Surrogate-model predictions

We ran ML-predicted r²SCAN+rVV10 on tetragonal Sn(101)/tetragonal CrO2(100) and found that its work of separation is 1.2 J/m².

When cubic TiC(100)/cubic Ti2C(111) is calculated with ML-predicted r²SCAN+rVV10, the work of separation is 4.37 J/m².

When B2 SmRh(110)/hexagonal ZnO(10-10) is calculated with ML-predicted r²SCAN+rVV10 (remark: this method failed a lab check: work of separation), the work of separation is 2.14 J/m².

We ran ML-predicted r²SCAN+rVV10 on hexagonal Ti2GaC(0001)/cubic GaAs(111)B (remark: this method failed a lab check: work of separation) and found that its work of separation is 3.72 J/m².